Machine-learning estimates, not calculations

P63/mmc Ru(10-10) on P6/mmm BaAg5(11-21)
functional: surrogate r2SCAN+rVV10
work of separation: 2.72 J/m²

TiSe₂(0001) (P3̄m1)/Co₂MnAl(100) (Fm3̄m) interface
functional: surrogate r2SCAN+rVV10
work of separation: 1.75 J/m²